Neural-network predictions for known or invented materials

When PdSnY (space group Cmce) is calculated with ML-r2SCAN, the energy of formation is -1.0 eV per atom. We ran ML-r2SCAN on ruthenium sesquioxide (space group P4₂/nmc) and found that its energy of formation is -0.9 eV per atom. When KCo₃Ru₁₀O₂₀ (space group P1̄) is calculated with ML-r2SCAN, the energy of formation is -1.1 eV per atom. We ran ML-r2SCAN on Zr3Ni2Pd2Sb4 (space group Pm) and found that its energy of formation is -0.7 eV per atom. When Sc₂CrGaSb₂Te₂ (space group P2) is calculated with ML-r2SCAN, the energy of formation is -0.7 eV per atom. When Co₆₄In₆₃As (space group Pm3̄m) is calculated with ML-r2SCAN, the energy of formation is 0.1 eV per atom. When CaTi₃ (space group R3̄m) is calculated with ML-r2SCAN, the energy of formation is 0.2 eV per atom. We ran ML-r2SCAN0 on Ba₁₆Ga₂Si₈RuO₃₅ (space group C2/m) and found that its energy of formation is -3.1 eV per atom.